RhInSn (space group F-43m); ML-r2SCAN; formation energy from the elements -0.42 eV per atom
KNaO3Pu (space group P21/m, No. 11); ML-r2SCAN; formation energy from the elements -2.52 eV per atom
GaSbTi4 (space group P4/mcc, No. 124); ML-r2SCAN+rVV10; formation energy from the elements -0.44 eV per atom
CuF6Zn (space group R-3, No. 148); ML-r2SCAN; formation energy from the elements -1.77 eV per atom